formula  theory  remark  modulus of elasticity in tension [GPa]
a-Te-Ge-As (44 at.% Ge and 8 at.% As, balance Te)  ML-r2SCAN+rVV10  a learned potential made the glass  28.6
amorphous C39H28Fe33 at 2.374 g/cm³  ML-r2SCAN+rVV10  a learned potential made the glass  230